Moreover, Sr2La has an ML-estimated formation enthalpy per atom of 0.02 eV/at..
Moreover, K5Sb9SO19 has an ML-estimated formation enthalpy per atom of -1.72 eV/at..
Moreover, MgC1.95Ta0.05 (P42/mnm) has an ML-estimated formation enthalpy per atom of 0.32 eV/at..